Surrogate-model predictions for materials that may not exist (not first-principles results):

crystal, functional, remark, result
HfSiTe bilayer, ML-r2SCAN+rVV10, this method failed a lab check, ideal work of separation 0.442 J/m^2
Au(001) on Si-ended W5Si3(110) (W5Si3 structure), ML-r2SCAN+rVV10, this method failed a lab check, work of separation W_sep 2.50 J/m^2